formula	space group	theory	remark	result
cubic KCr3Ti4O12 (potassium chromium titanium oxide)	Im-3, cubic	ML-r2SCAN+U	-	light transmittance τv of a 10 nm layer 80.7 %
tetragonal MnRh2InN (manganese rhodium indium nitride)	P4/mmm, tetragonal	ML-r²SCAN	-	lightness (L*) 75.1
trigonal La-Ti-Au-Ga compound LaTiAu2Ga2	P-3m1, trigonal	ML-r²SCAN	-	R at λ = 450 nm 48.6 %
tetragonal CaRh2As2 (calcium rhodium arsenide)	P4/nmm, tetragonal	ML-r²SCAN	-	lightness (L*) 76.2
monoclinic Rb6HgTe4 (rubidium mercury telluride)	C2, monoclinic	ML-r2SCAN+rVV10 and r2SCAN	-	C33 14 GPa
hexagonal Sr3Ta6Pd4O26 (strontium tantalum palladium oxide)	P-62m, hexagonal	ML-r²SCAN	-	max. longitudinal piezo coefficient e 0.71 C/m²
Co2IrN	P-6m2	ML-r²SCAN	-	Im ε_inter at ħω = 5 eV 8.47
trigonal LiMg2SbP	P3m1, trigonal	ML-r²SCAN	-	cohesive energy (E_coh) 2.79 eV/atom
rhombohedral Zr-Ag compound Zr3Ag4	R-3, rhombohedral	ML-r²SCAN	-	R at λ = 550 nm 54.8 %
Pm-3m TaIr3(110) on P6/mmm TaB2(0001)	-	ML-r2SCAN+rVV10	-	interfacial contact potential -0.19 eV
orthorhombic Al3InGaAs5 (aluminum indium gallium arsenide)	Imm2, orthorhombic	ML-GW (G₀W₀@r2SCAN)	-	estimated smallest same-k valence-to-conduction gap with SOC 2.07 eV
Dy2Ho2Ga3	I213	ML-r²SCAN	-	Young's modulus of elasticity 86 GPa
orthorhombic PdP2O6(210) with a cubic Ag3PO4(100) overlayer	-	ML-r2SCAN+rVV10	-	interface dipole potential step ΔV -2.07 eV
amorphous Al73Ti15Hf12 oxide	-	ML-r2SCAN with HSE06's shift	a learned potential made the glass; this method failed a lab check	real part of the refractive index at 633 nm 1.859
glassy 74ZnO·17BaO·9ZrO2	-	ML-r2SCAN+rVV10	a learned potential made the glass	mean cation coordination number 4.68
monoclinic Sr-Pt-In compound Sr3Pt4In2	C2/m, monoclinic	ML-r²SCAN	-	R at λ = 550 nm 47.1 %